Estimated by a model fitted to DFT

estimated HSE06 predicts that a complex of a C atom at an interstitial site and interstitial Fe in 4H-SiC has a binding energy (positive if they attract) (C_i(0) + Fe_i(0) → C_i–Fe_i(0)) of 2.1 eV.

ML-estimated HSE06 gives the nearest-neighbour pair of the As_O substitutional defect and the Mg_Hf substitutional defect in polar orthorhombic HfO2 (Pca21) an association energy for As_O(+1) + Mg_Hf(-2) → As_O–Mg_Hf(-1) of 1.11 eV.

ML-HSE06 gives the first-neighbour pair formed by F occupying one O site and Se substituting for O in α-Al2O3 (remark: shallow levels aren't counted) a +4/+3 level, VBM-referenced of 0.07 eV.